Machine-learning estimates for known or invented materials

When the VSi<sub>2</sub>/CdSe (000-1) interface is calculated with ML-DFT-r2SCAN, the interface energy is 1.56 J m-2.

We ran ML-DFT-r2SCAN on the Mo<sub>2</sub>C/GaSb (100) interface and found that its interface energy is 1.56 J m-2.

We ran ML-DFT-r2SCAN on CaGe on O-terminated diamond(001) and found that its interface energy is -4.20 J m-2.

When the YS/ZnO (000-1) interface is calculated with ML-DFT-r2SCAN, the interface energy is -3.16 J m-2.

When the Pt<sub>3</sub>Pb/CdS (0001) interface is calculated with ML-DFT-r2SCAN, the interface energy is 0.36 J m-2.

When the V<sub>3</sub>Si/H-terminated diamond (111) interface is calculated with ML-DFT-r2SCAN, the interface energy is 1.40 J m-2.

We ran ML-DFT-r2SCAN on the MoB/Ge (110) interface and found that its interface energy is 1.68 J m-2.

We ran ML-DFT-r2SCAN on the Zr<sub>2</sub>Rh/Si (110) interface, with Hf segregation and found that its interface energy is -0.54 J m-2.

We ran ML-DFT-r2SCAN on the ErBi/BeTe (001) interface and found that its interface energy is -0.01 J m-2.

When the MgGa<sub>2</sub>/diamond (110) interface is calculated with ML-DFT-r2SCAN, the interface energy is 3.72 J m-2.

When the Cr<sub>3</sub>Si/AlSb (110) interface is calculated with ML-DFT-r2SCAN, the interface energy is 2.02 J m-2.

We ran ML-DFT-r2SCAN on WNi4 on ZnO(000-1) and found that its interface energy is 2.05 J m-2.